Surrogate-model predictions for materials that may not exist (not first-principles results)

We ran an ML model of a learned potential on melt-quenched amorphous Ga-Mg-Ti-O-N (cation ratio Ga:Mg:Ti = 68:24:8, N/(N+O) = 0.39) and found that its density is 4.07 g/cm³.
When I41md NbAs(101) on I-42d CuBSe2(110) is calculated with ML-r2SCAN+rVV10 with HSE06 band edges (remark: this method failed a lab check), the electron barrier is 1.39 eV.
We ran ML-DFT-r2SCAN on B in W at 550 K and found that its free energy of segregation to grain boundaries is -3.41 eV.
We ran ML-r2SCAN+rVV10 on Mg2Be4Te3S3 (space group #36) (for T = 300 K) and found that its isotopically pure lattice thermal conductivity is 15.1 W/(m K).
When melt-quenched amorphous As–Se (22 at.% As and 78 at.% Se) is calculated with ML-r2SCAN+D3 (remark: a learned potential made the glass), the formation energy is 0.04 eV/atom.
We ran ML-DFT-r2SCAN on the (001) facet of strontium magnesium bromide (SrMgBr4) (space group #12) and found that its surface energy is 0.05 J/m².
When La3Zn2Al9 (space group Immm) is calculated with ML-DFT-r2SCAN, the shear modulus is 51 GPa.
We ran ML-HSE06 + SOC on the junction between AlAs0.8125Sb0.1875 and In0.5625Al0.4375As on GaAs0.5Sb0.5(001) (remark: this method failed a lab check) and found that its electron barrier from the first layer into the second is -0.24 eV.
We ran an ML model of the study of a defect (r2SCAN+rVV10, against HSE06's band edges) on the aluminum interstitial in mercury cadmium zinc selenide (Hg2Cd2ZnSe5) (space group #119) (remark: further charges may be stable) and found that its defect's formation energy in mid-gap, under the growth that favours it is 0.81 eV.
We ran ML-r2SCAN+rVV10 on VH2(110) (Fm-3m) on a SrMg2N2(0001) (P-3m1) substrate (remark: this method failed a lab check) and found that its work of separation is 1.65 J/m².
We ran ML-r2SCAN+rVV10 on RbAu(110) (Pm-3m) on a ScNiBi(110) (F-43m) substrate, coincidence cell 2 (remark: this method failed a lab check) and found that its work of separation is 1.12 J/m².
When a Nb3Te(100) (Pm-3n)/InP(110) (F-43m) stack is calculated with ML-r2SCAN+rVV10 with HSE06 band edges (remark: this method failed a lab check), the electron barrier is 0.47 eV.
We ran ML-r2SCAN+rVV10 on Cd3Hg2H15N5F10 (space group #9) (for T = 300 K) and found that its isotopically pure lattice thermal conductivity is 1.25 W/(m K).
When melt-quenched amorphous Ga–Te–Se (41 at.% Ga, 19 at.% Te and 40 at.% Se) is calculated with ML-r2SCAN+D3 (remark: a learned potential made the glass), the formation energy is -0.48 eV/atom.
We ran ML-r2SCAN+rVV10 with HSE06 band edges on Cu(111) on polar orthorhombic hafnia-type ZrO2(100) and found that its electron barrier is 1.38 eV.
When the NiSi2(111)/single-layer GeSe contact is calculated with ML-r2SCAN+rVV10 with HSE06 band edges (remark: this method failed a lab check), the electron barrier is 1.02 eV.
We ran ML-DFT-r2SCAN on calcium lithium nitride (Ca4Li2N) (space group #141) and found that its plasma frequency is 2.78 eV.
We ran ML-DFT-HSE06 on the (101) facet of aluminum ruthenium oxide (Al3RuO7) (space group #63) (from the bulk band edges) and found that its ionization potential is 7.97 eV.
When calcium tin oxide (Ca3SnO) (space group #221) is calculated with ML-r2SCAN+rVV10, the mean linear thermal expansion at 300 K is 14.3 ppm/K.
We ran ML-DFT-r2SCAN on La4Rh3 on Cd2SeTe(110) and found that its interface energy is -1.49 J/m².
When the (100) facet of Mg-Au-Ga compound Mg4Au5Ga (space group #123) is calculated with ML-DFT-PBEsol, the surface energy is 1.05 J/m².
We ran ML-DFT-r2SCAN on scandium iron phosphide (Sc4FeP3) (space group #123) and found that its bulk modulus is 99 GPa.
We ran ML-r2SCAN+rVV10 on melt-quenched amorphous SiC (atomic ratio Si:C = 37:63, mass density 2.284 g cm⁻³) (remark: a learned potential made the glass) and found that its Young's modulus is 183 GPa.
When the Y–Zn antisite pair in BaY3ZnGa2Pt2 (space group #147) (charge: 0) is calculated with ML-DFT-r2SCAN, the energy to exchange two nearby atoms is 1.66 eV.
When Ag2BaGeS4(001) (I-42m)/SnNb2O6(100) (C2/c) is calculated with ML-r2SCAN+rVV10 with HSE06 band edges, the valence offset (film less substrate) is 0.50 eV.
We ran ML-HSE06+D3 on barium calcium tin selenide (Ba2Ca6SnSe9) (space group #1) and found that its estimated band gap is 2.43 eV.
We ran an ML model of the study of adsorption in HSE06 (starting from r2SCAN+rVV10's structures) on the (112) facet of Pt-Pd-Al compound Pt2PdAl (space group #139) and found that its adsorption energy of S by HSE06 is -1.35 eV.
We ran ML-DFT-r2SCAN on the Y-Cu-Al compound Y2Cu7Al3 (space group #10) and found that its bulk modulus is 116 GPa.
We ran ML-DFT-r2SCAN on the Ti-Ni-Ag-Pt compound Ti3Ni3Ag4Pt7 (space group #123) and found that its energy of formation is -0.50 eV per atom.
When the Ca-Y-Ga compound CaY3Ga4 (space group #123) is calculated with ML-DFT-r2SCAN, the shear modulus is 35.8 GPa.
When amorphous SiO2/HfO2 with a dipole layer of Sc oxide (3.6×10¹⁴ cations/cm²) is calculated with ML-DFT-r2SCAN (remark: a learned potential made the glass; this method failed a lab check; the HfO2 is largely crystalline), the threshold shift is -0.118 V.
We ran ML-r2SCAN+rVV10 on Fm-3m DyH2(111) on Pm-3m Cu3Au(111) (remark: this method failed a lab check) and found that its work of separation is 2.18 J/m².